Estimates, from a fitted model

For each compound: ML-estimated ion-clamped dielectric constant; ML-estimated forbidden gap [eV]; ML-estimated modulus of rigidity [GPa]; ML-estimated highest optical phonon frequency [meV]
MnPbF4 is 2.7 5.2 26 50.9
Na5Sn2N3 is 5.9 1.2 26 68.6
MnBi0.4Sb1.6Se4 is 14 0.57 14 27.4
Sm2GeS5 is 7.0 2.3 32 50.1
Cs2Ni0.97Ca0.03SiO4 is 2.9 3.6 22 122
Ba3AlGdS6 is 5.1 3.4 26 53.4
Nb4MnO11 is 5.3 2.4 68 109
Sr4Nb2O9 is 3.8 4.3 50 99.0
CoPbBr6 is 5.2 1.9 7.5 30.2
Eu4Sb4Sn3O18 is 4.4 2.5 52 91.1
SeF6 is 1.9 6.8 4.3 104
Ba2Zn2Fe12O22 is 4.9 1.9 53 93.8
KAlS2 is 3.6 4.5 12 62.0
NdPSe4 is 6.6 2.0 17 55.2
SCl2 is 3.8 3.1 5.1 61.9
Zn0.97Mn0.03F2 is 2.2 7.7 38 64.0